These calculated values have been blurred a little, so none is exact

Crystal	Space group	Case	Method	Remark	Result
TiO2	-	N(O) diffusing via V(O) with charge +1, anatase	approximate r2SCAN	The lowest form's or the saddle's largest moves, in the smaller cell and then in HSE06, add up to over 0.8 Å, so HSE06's value is less sure	migration barrier (along [0 1 0]) 0.98 eV
θ-Al2O3	-	Fe_i carrying total charge +3, unpaired electrons: 5	approximate r2SCAN	-	activation energy for migration (along [0 1 0]) 0.3 eV
LiTaO3	R3c	Ni migration by the interstitial mechanism, rhombohedral, charge +2, unpaired electrons: 2	approximate r2SCAN	-	activation energy for migration (within the (0 0 1) plane) 2.17 eV
zinc-blende ZnTe	-	+1 state of Cl atom at an interstitial site	approximate r2SCAN	The final single points moved r2SCAN's barrier by -0.15 eV, so it depends on the k-points, or on which electronic state a run finds	migration barrier (in all three dimensions) 0.52 eV
InP	-	-4 state of Mg on the In site paired with a In vacancy, zinc-blende	approximate r2SCAN	The guest and the vacancy have formal charges of one sign, so they may repel, and be kept together only by the definition; In r2SCAN a form with the empty site further from the guest, or the host further rearranged, lies up to 0.2 eV below the lowest compact form	kinetic barrier to long-range diffusion (in all three dimensions) 0.99 eV
zircon, ZrSiO4	-	Ge(i)(+4)	approximate HSE06	r2SCAN's barrier changed by +0.51 eV from the smaller supercell to the larger, so it may not be converged in the cell's size	activation energy for migration (along [0 0 1]) 0.83 eV
InGaAs2	P-4m2	iron migration by the interstitial mechanism, ordered zinc-blende, charge +2, unpaired electrons: 4	approximate r2SCAN	The search reached its limit of time before it had tried every likely hop, so a lower path is likelier than usual	migration enthalpy (within the (0 0 1) plane) 0.11 eV
AlAs	F-43m	migration of interstitial Cr, zinc-blende, charge +1, unpaired electrons: 5	approximate r2SCAN	-	hopping barrier for long-range diffusion (in all three dimensions) 0.38 eV
BN	P63/mmc	Zr_i^+2, hexagonal, unpaired electrons: 2	approximate r2SCAN	-	diffusion barrier (within the (0 0 1) plane) 1.44 eV
zinc-blende GaP	-	Hf_int carrying total charge 0, unpaired electrons: 2	approximate HSE06	-	migration barrier (in all three dimensions) 0.83 eV
La2O3	P-3m1	interstitial Cu atoms with charge +1, hexagonal	approximate r2SCAN	-	long-range migration barrier (within the (0 0 1) plane) 0.11 eV
wurtzite BeO	-	interstitial Ni atom with charge 0	approximate r2SCAN	-	activation energy for migration (within the (0 0 1) plane) 0.24 eV
rutile GeO2	-	interstitially diffusing B [+3]	approximate r2SCAN	-	migration enthalpy (along [0 0 1]) 1.21 eV
silicon	-	As on the Si site paired with a Si vacancy, q = 0, unpaired electrons: 1	approximate r2SCAN	-	energy barrier for diffusion (excluding formation) (in all three dimensions) 1.09 eV
ZnSe	F-43m	C in interstitial configuration carrying total charge +2, zinc-blende	approximate r2SCAN	-	migration barrier (in all three dimensions) 0.65 eV
GaSb	F-43m	F on interstitial sites [-1], zinc-blende	approximate r2SCAN	-	migration barrier (in all three dimensions) 0.65 eV
AlN	-	Fe_Al + V_Al complex, q = -3, wurtzite, unpaired electrons: 5	approximate r2SCAN	-	activation energy for migration (within the (0 0 1) plane) 2.49 eV
SiGe, ordered as zinc blende (the real alloy is random)	-	F_int, q = +1	approximate HSE06	At the lowest form or the saddle a carrier is only weakly bound, and spreads over much of the supercell	activation energy for migration (in all three dimensions) 1.22 eV
In2O3	Ia-3	Pd(i)(+2), bixbyite, unpaired electrons: 2	approximate HSE06	The lowest form's or the saddle's largest moves, in the smaller cell and then in HSE06, add up to over 0.8 Å, so HSE06's value is less sure; If the spin changes on the way, to 0 unpaired electrons, the barrier in r2SCAN could be as low as 1.35 eV; If the spin changes on the way, to 0 unpaired electrons, the barrier in HSE06 could be as low as 1.25 eV	hopping barrier for long-range diffusion (in all three dimensions) 1.97 eV
ZnS	-	+1 state of Cl interstitial, zinc-blende	approximate HSE06	-	migration barrier (in all three dimensions) 0.47 eV